Approximate values from a learned model (not calculations):

compound  space group  theory  visible transmittance T_vis at a film thickness of 10 nm [%]
CaRhCu2  P4/mmm  ML-DFT-r2SCAN  25.0